Output of a DFT surrogate.

At the ML-DFT-r2SCAN level, amorphous SiO2/HfO2 with an oxide layer of 50% Ga and 50% La (remark: a learned potential made the glass; this method failed a lab check; the HfO2 is largely crystalline) shows a Vt shift of -0.357 V.
According to ML-DFT-r2SCAN, an amorphous SiO2–HfO2 dielectric stack whose Ga–La–O interlayer contains 10.9×10¹⁴ cations per square centimetre (50% Ga and 50% La) (remark: a learned potential made the glass; this method failed a lab check; the HfO2 is largely crystalline) has a Vt shift of -0.357 V.
At the ML-DFT-r2SCAN level, amorphous SiO2/HfO2 with an oxide layer of 50% Lu and 50% Sc (remark: a learned potential made the glass; this method failed a lab check; the HfO2 is largely crystalline) shows a Vt shift of -0.188 V.
At the ML-DFT-r2SCAN level, the a-SiO2/a-HfO2 interface with Ge–Li oxide interlayer (cation ratio 50:50) (remark: a learned potential made the glass; this method failed a lab check; the HfO2 is largely crystalline) shows a Vt shift of -0.546 V.